Estimates, from a fitted model

# ML-estimated atomic volume [Å³]; ML-estimated linear thermal expansion coefficient [10⁻⁶/K]; ML-estimated Debye temperature Θ_D [kelvin]; ML-estimated bulk modulus [GPa]
SmNiGe = 18.9 12.7 285 100
K9Mo6O30ScW2 = 16.7 22.4 285 35
BFeKO3 = 13.3 14.2 411 65
RbSmCdTe3 = 36 21.6 144 21
CaHo3Si6Se3S8 = 22 9.9 302 53
Sr2CuH2I3O2 = 23 21.8 165 25
Sr6Ta4CdTe16S = 32 16.4 160 35
Br3Ga6H2OTl = 23 21.3 169 24